Properties predicted by machine learning for possibly hypothetical materials (not calculations).

When a (0 2 1)-oriented surface of Na₃SiTe₃ (space group P2₁/c, monoclinic) (from the bulk band edges) is calculated with ML-r2SCAN+rVV10, the valence band maximum below the vacuum level is 4.35 eV.

We ran ML-DFT-r2SCAN on a (1 0 -1)-oriented surface of gadolinium iron oxide (GdFe₃O₆) (space group P2₁/c, monoclinic) (from the bulk band edges) and found that its valence band maximum below the vacuum level is 6.05 eV.